Surrogate-model predictions

## fcc Cu (110) covered by hexagonal Sr (0001)
surrogate r2SCAN+rVV10 results
work of separation: 2.2 J/m^2

## fcc Al (111) covered by cubic DyH2 (111)
surrogate r2SCAN+rVV10 results
work of separation: 1.5 J/m^2

## paratellurite-structured TeO2 (101) with a Ga (010) overlayer
surrogate r2SCAN+rVV10 results
remark: this method failed a lab check: a work of adhesion's change between two substrates
work of separation: 0.6 J/m^2

## hexagonal C (0001) covered by trigonal Sb2Te (0001)
surrogate r2SCAN+rVV10 results
work of separation: 0.3 J/m^2

## B2 HoMg (100) covered by bcc W (110)
surrogate r2SCAN+rVV10 results
work of separation: 3.2 J/m^2

## FeSi-structured RhSi (110) with a CuPd (110) overlayer
surrogate r2SCAN+rVV10 results
remark: this method has passed no lab check, and failed one on pairs that react
work of separation: 3.4 J/m^2

## Ga2O3 (11−20) (corundum type) with a Tl (0001) overlayer
surrogate r2SCAN+rVV10 results
remark: this method failed a lab check: a work of adhesion's change between two substrates
work of separation: 0.7 J/m^2

## tetragonal Zr2Si (101) covered by cubic ErSb (100)
surrogate r2SCAN+rVV10 results
work of separation: 1.9 J/m^2

## tetragonal HgCdTe2 (100) [zincblende (110)] covered by tetragonal Nb3Si2 (100)
surrogate r2SCAN+rVV10 results
remark: this method failed a lab check: work of separation
work of separation: 2 J/m^2

## P4/mmm NbRu(101) on I-43m Pd16S7(110)
surrogate r2SCAN+rVV10 results
work of separation: 4 J/m^2

## orthorhombic NiFe2O4 (100) [spinel (110)] covered by δ-Ni2Si (101)
surrogate r2SCAN+rVV10 results
remark: this method failed a lab check: work of separation
work of separation: 2.2 J/m^2

## half-Heusler VFeSb (100) covered by tetragonal VNi3 (101)
surrogate r2SCAN+rVV10 results
remark: this method failed a lab check: work of separation
work of separation: 4.1 J/m^2

## Fm-3m Th(100) on I4/mmm TiH2(112)
surrogate r2SCAN+rVV10 results
work of separation: 2 J/m^2

## Fm-3m Al(111) on Pm-3m NdZn(100)
surrogate r2SCAN+rVV10 results
work of separation: 2.3 J/m^2

## P4/mmm NbRu(111) on Fm-3m Mg2Ge(110)
surrogate r2SCAN+rVV10 results
remark: this method failed a lab check: work of separation
work of separation: 3 J/m^2

## Im-3m W(110) on Pm-3m TlCl(100)
surrogate r2SCAN+rVV10 results
remark: this method failed a lab check: work of separation
work of separation: 0.5 J/m^2

## P63/mmc BN(0001) on R-3m Bi4Te3(10-14)
surrogate r2SCAN+rVV10 results
work of separation: 0.2 J/m^2

## Pnnm RuAs2(001) on P63/mmc MoTe2(0001)
surrogate r2SCAN+rVV10 results
work of separation: 0.9 J/m^2

## berlinite-structured AlPO4 (10−12) with a La (111) overlayer
surrogate r2SCAN+rVV10 results
remark: this method failed a lab check: a work of adhesion's change between two substrates
work of separation: 1.7 J/m^2

## perovskite Ti3AlC (111) covered by cubic MgPd (111)
surrogate r2SCAN+rVV10 results
work of separation: 3.3 J/m^2

## tetragonal Na2HgO2 (001) covered by tetragonal TiAl3 (101)
surrogate r2SCAN+rVV10 results
remark: this method failed a lab check: work of separation
work of separation: 1.3 J/m^2

## β-YF3-structured YF3 (111) with a Nb (110) overlayer
surrogate r2SCAN+rVV10 results
remark: this method failed a lab check: a work of adhesion's change between two substrates
work of separation: 0.9 J/m^2

## tetragonal Zr5Te4 (100) covered by monoclinic Ir4Si5 (001)
surrogate r2SCAN+rVV10 results
work of separation: 1.4 J/m^2

## I4/mcm Ni2B(211) on P213 PdGa(110)
surrogate r2SCAN+rVV10 results
work of separation: 3.1 J/m^2

## P-3m1 Co2AlSi2(0001) on P42/nmc Nb4O5(201)
surrogate r2SCAN+rVV10 results
work of separation: 1.8 J/m^2

## I-42m Cu2CdGeTe4(001) on R-3m RbLaO2(0001)
surrogate r2SCAN+rVV10 results
work of separation: 0.3 J/m^2

## Pm-3m NdHg(110) on Pm-3m CoAl(110)
surrogate r2SCAN+rVV10 results
work of separation: 2.7 J/m^2

## orthorhombic CaSc2O4 (100) covered by hexagonal NiSb (10-11)
surrogate r2SCAN+rVV10 results
remark: this method failed a lab check: work of separation
work of separation: 1.1 J/m^2

## Rh(111) on YSi(010) (CrB structure)
surrogate r2SCAN+rVV10 results
remark: this method has passed no lab check, and failed one on pairs that react
work of separation: 3.5 J/m^2

## Pm-3m YZn(100) on P4/mmm MnPt(001)
surrogate r2SCAN+rVV10 results
work of separation: 3.4 J/m^2

## C2/m Sr2Ru3O10(100) on R3m MoS2(0001)
surrogate r2SCAN+rVV10 results
remark: this method failed a lab check: work of separation
work of separation: 0.4 J/m^2

## tetragonal MnF2 (101) covered by rhombohedral InF3 (0001)
surrogate r2SCAN+rVV10 results
work of separation: 0.6 J/m^2